Surrogate-model predictions

## θ-Al₂O₃ [No. 12], Brᵢ migration, q=+3
estimated r2SCAN results
migration barrier: 0.96 eV